Estimated by a model fitted to DFT

Task: estimate the ML-predicted HSE06 result for the F_P-Ge_In pair in zinc-blende InP [F-43m].
Answer: pair binding energy (F_P(+1) + Ge_In(+1) → F_P–Ge_In(+2)) 0.13 eV

Q: What does ML-estimated HSE06 give for the nearest-neighbour pair of Be substituting for Ga and a vacancy on the Ga sublattice in 3C-GaP?
A: The Fermi-level-dependent binding energy at the valence band's top is 0.8 eV.

Q: What does ML-HSE06 give for N on C's site next to interstitial K in 4H-SiC (remark: shallow levels aren't counted)?
A: The +2/0 ionization level above the VBM is 2.68 eV.

Task: estimate the surrogate HSE06 result for the Ge interstitial in the +2 charge state in WS2 [P63/mmc] (bulk 2H).
Answer: migration enthalpy 1.3 eV